Estimated by a model fitted to DFT

At the ML-HSE06 level, the sodium-boron pair (Na_{Sn}–B_{Sn}) in α-OSn (P4/nmm) shows an association energy (neutral pair from neutral constituents, isolated defects minus complex) of 1 eV. According to ML-estimated HSE06, the magnesium-silver pair (Mg_{In}–Ag_{Ga}) in CuAu-type In0.5Ga0.5As (ordered alloy structure) has an association energy (Ag_{Ga}^0 + Mg_{In}^-1 + h⁺ -> (Ag_{Ga}–Mg_{In})^0, isolated defects minus complex) of 0.19 eV. According to ML-estimated HSE06, the silicon-phosphorus pair (Si_{B}–P_{B}) in hexagonal BN has an association energy (P_{B}^0 + Si_{B}^+1 -> (P_{B}–Si_{B})^+1, isolated defects minus complex) of 1.01 eV. According to surrogate HSE06, the lithium-scandium pair (Li_{i}–Sc_{Ga}) in cubic AsGa has an association energy (Sc_{Ga}^0 + Li_{i}^+1 -> (Sc_{Ga}–Li_{i})^+1, isolated defects minus complex) of 0.07 eV. According to ML-HSE06, the potassium-titanium pair (K_{i}–Ti_{C}) in 4H-CSi has an association energy (Ti_{C}^0 + K_{i}^+1 -> (Ti_{C}–K_{i})^+1, isolated defects minus complex) of 0.45 eV. At the ML-estimated HSE06 level, the copper-lutetium pair (Cu_{i}–Lu_{Zr}) in monoclinic ordered Hf0.5Zr0.5O2 (Pc) (ordered alloy structure) shows an association energy (neutral pair from neutral constituents, isolated defects minus complex) of 4.65 eV. At the ML-predicted HSE06 level, Sb on Ti's site next to interstitial Cu in rutile TiO2 (P42/mnm) shows an association energy (Sb_{Ti}^0 + Cu_{i}^0 -> (Sb_{Ti}–Cu_{i})^0, isolated defects minus complex) of 0.13 eV. According to estimated HSE06, the bromine-silver pair (Br_{N}–Ag_{Si}) in beta-N4Si3 has an association energy (E_F at the VBM, isolated defects minus complex) of 1.47 eV. According to estimated HSE06, the indium-copper pair (In_{Hf}–Cu_{Hf}) in monoclinic HfO2 has an association energy (neutral pair from neutral constituents, isolated defects minus complex) of 0.98 eV. At the surrogate HSE06 level, Cr on Ge's site next to O on Ge's site in diamond-cubic Ge (Fd-3m) shows an association energy (E_F at the CBM, isolated defects minus complex) of 1.1 eV. According to surrogate HSE06, the selenium-silicon pair (Se_{i}–Si_{W}) in 2H-Se2W has an association energy (Si_{W}^-2 + Se_{i}^0 -> (Si_{W}–Se_{i})^-2, isolated defects minus complex) of 0.34 eV. According to ML-predicted HSE06, the sodium-aluminum pair (Na_{i}–Al_{Si}) in c-Si has an association energy (Al_{Si}^-1 + Na_{i}^+1 -> (Al_{Si}–Na_{i})^0, isolated defects minus complex) of 0.57 eV. At the ML-HSE06 level, the vacancy-arsenic pair (V_{N}–As_{N}) in wurtzite AlN shows an association energy (As_{N}^0 + V_{N}^0 -> (As_{N}–V_{N})^0, isolated defects minus complex) of 0.94 eV. At the estimated HSE06 level, the nitrogen-lithium pair (N_{O}–Li_{Sn}) in rutile O2Sn (P42/mnm) shows an association energy (Li_{Sn}^-3 + N_{O}^0 -> (Li_{Sn}–N_{O})^-3, isolated defects minus complex) of -0.01 eV. At the ML-HSE06 level, the nitrogen-chromium pair (N_{i}–Cr_{i}) in hexagonal GaN shows an association energy (E_F at the VBM, isolated defects minus complex) of -0.75 eV. According to ML-HSE06, the selenium-lanthanum pair (Se_{O}–La_{Ga}) in monoclinic Ga2O3 has an association energy (La_{Ga}^0 + Se_{O}^0 -> (La_{Ga}–Se_{O})^0, isolated defects minus complex) of -0.12 eV. According to ML-HSE06, the selenium-copper pair (Se_{O}–Cu_{Zn}) in B4 OZn has an association energy (E_F at the VBM, isolated defects minus complex) of 0.56 eV. According to surrogate HSE06, the tantalum-calcium pair (Ta_{Si}–Ca_{Zr}) in zircon-type O4SiZr has an association energy (neutral pair from neutral constituents, isolated defects minus complex) of 4.93 eV. At the ML-HSE06 level, Ni on In's site next to interstitial H in bixbyite In2O3 (Ia-3) shows an association energy (Fermi level at the host's own trapped hole's level, isolated defects minus complex) of -0.32 eV. According to ML-HSE06, the scandium-hafnium pair (Sc_{Be}–Hf_{Be}) in wurtzite BeO (P63mc) has an association energy (Hf_{Be}^+2 + Sc_{Be}^+1 -> (Hf_{Be}–Sc_{Be})^+3, isolated defects minus complex) of -1.31 eV. At the ML-estimated HSE06 level, the tellurium-sodium pair (Te_{O}–Na_{Ge}) in quartz-type GeO2 shows an association energy (E_F at the CBM, isolated defects minus complex) of 1.23 eV. According to ML-predicted HSE06, the niobium-magnesium pair (Nb_{Al}–Mg_{Al}) in B3 AlAs has an association energy (Mg_{Al}^-1 + Nb_{Al}^+2 -> (Mg_{Al}–Nb_{Al})^+1, isolated defects minus complex) of 0.68 eV. At the ML-HSE06 level, the hafnium-carbon pair (Hf_{Ca}–C_{F}) in alpha-CaF2 shows an association energy (C_{F}^-2 + Hf_{Ca}^0 -> (C_{F}–Hf_{Ca})^-2, isolated defects minus complex) of 1.34 eV. According to estimated HSE06, the lithium-nitrogen pair (Li_{i}–N_{C}) in cubic C (Fd-3m) has an association energy (N_{C}^0 + Li_{i}^+1 -> (N_{C}–Li_{i})^+1, isolated defects minus complex) of 1.38 eV. According to estimated HSE06, the zinc-rhenium pair (Zn_{Hf}–Re_{Hf}) in hafnon (HfO4Si) has an association energy (Re_{Hf}^-1 + Zn_{Hf}^-2 -> (Re_{Hf}–Zn_{Hf})^-3, isolated defects minus complex) of -0.42 eV. At the estimated HSE06 level, C on La's site next to Hf on La's site in hexagonal La2O3 (P-3m1) shows an association energy (C_{La}^-5 + Hf_{La}^+1 -> (C_{La}–Hf_{La})^-4, isolated defects minus complex) of 1.16 eV. According to ML-predicted HSE06, B on Zn's site next to interstitial Ni in sphalerite ZnSe has an association energy (B_{Zn}^+1 + Ni_{i}^+1 -> (B_{Zn}–Ni_{i})^+2, isolated defects minus complex) of -0.11 eV. According to ML-predicted HSE06, Sc on Ga's site next to interstitial O in zinc-blende GaP (F-43m) has an association energy (E_F at midgap, isolated defects minus complex) of 0.38 eV. According to ML-HSE06, S on O's site next to interstitial Fe in MgO (Fm-3m) has an association energy (S_{O}^0 + Fe_{i}^+1 -> (S_{O}–Fe_{i})^+1, isolated defects minus complex) of 0.21 eV. According to ML-estimated HSE06, the lithium-hafnium pair (Li_{i}–Hf_{Ce}) in ceria (CeO2) has an association energy (neutral pair from neutral constituents, isolated defects minus complex) of 0.36 eV. According to estimated HSE06, the titanium-silver pair (Ti_{Cd}–Ag_{Cd}) in zinc-blende CdTe (F-43m) has an association energy (neutral pair from neutral constituents, isolated defects minus complex) of 1.02 eV. At the estimated HSE06 level, the iron-carbon pair (Fe_{i}–C_{i}) in α-Al2O3 shows an association energy (neutral pair from neutral constituents, isolated defects minus complex) of 2.02 eV.